Estimated by a model fitted to DFT

Formula, Theory, Remark, Work of separation [J/m²]
Na2Se(111) [Fm-3m] on a Sc2Si2O7(010) [C2/m] substrate, surrogate r2SCAN+rVV10, -, 1.17
V(110)/ScN(001) interface, surrogate r2SCAN+rVV10, this method failed its lab check, 2.46
Pnma TiSi(001) on P63/mmc CrSb(0001), surrogate r2SCAN+rVV10, -, 2.55
HoRh(111) [Pm-3m] on an YPt3(100) [Pm-3m] substrate, surrogate r2SCAN+rVV10, -, 3.96
TaN(10-10) [P-62m] on a BaBr2(100) [Pnma] substrate, surrogate r2SCAN+rVV10, this method failed a lab check: work of separation, 1
CrB4(001) [Pnnm] on a VTc(110) [Pm-3m] substrate, surrogate r2SCAN+rVV10, -, 5.24
YIr2(111) [Fd-3m] on a TaAs(001) [I41md] substrate, surrogate r2SCAN+rVV10, -, 3.7
Ni(111)/Pd2Si(10−11) interface, surrogate r2SCAN+rVV10, "this method has passed no lab check, and failed one on pairs that react", 3.18
Fm-3m HfN(100) on Imm2 Cu2SnTe3(010), surrogate r2SCAN+rVV10, -, 1.18
Pnma NiSi(111) on P63/mmc Be(0001), surrogate r2SCAN+rVV10, -, 3.16
P21/m Nb2Se3(10-1) on Fm-3m NaCl(110), surrogate r2SCAN+rVV10, this method failed a lab check: work of separation, 0.31
Pm-3m PdCu3(110) on P42/mnm CoGa3(100), surrogate r2SCAN+rVV10, -, 3.33
Ba2ZrO4(001) [I4/mmm] on a ZnGa2O4(100) [Fd-3m] substrate, surrogate r2SCAN+rVV10, -, 1.64
TaO2(110) [P42/mnm] on a MgTe2O5(010) [Pbcn] substrate, surrogate r2SCAN+rVV10, this method failed a lab check: work of separation, 1.47
Pm-3m HoTl(111) on P63/mmc Ta2GaC(0001), surrogate r2SCAN+rVV10, -, 3.23
P63/mmc Os(0001) on Pm-3m YB6(111), surrogate r2SCAN+rVV10, -, 3.66
Ti(0001) [P63/mmc] on a NdZn(100) [Pm-3m] substrate, surrogate r2SCAN+rVV10, -, 3.14
P-6m2 WN(10-10) on P63/mmc Hf2S(0001), surrogate r2SCAN+rVV10, -, 4.33
Ca(100) [Fm-3m] on a Ta2GaC(0001) [P63/mmc] substrate, surrogate r2SCAN+rVV10, -, 2.25
Zr2Si(001) [I4/mcm] on a CoF2(100) [P42/mnm] substrate, surrogate r2SCAN+rVV10, this method failed a lab check: work of separation, 2.68
ZrGe2(021) [Cmcm] on an InGaAs2(100) [P-4m2] [zincblende (110)] substrate, surrogate r2SCAN+rVV10, this method failed a lab check: work of separation, 0.99
MnPd(110) [P4/mmm] on an AcH2(111) [Fm-3m] substrate, surrogate r2SCAN+rVV10, -, 2
Cmcm NiB(010) on Fm-3m PbF2(111), surrogate r2SCAN+rVV10, this method failed a lab check: work of separation, 0.71
WSi2(001) [I4/mmm] on a GeSe(001) [Pnma] substrate, surrogate r2SCAN+rVV10, this method failed a lab check: work of separation, 0.95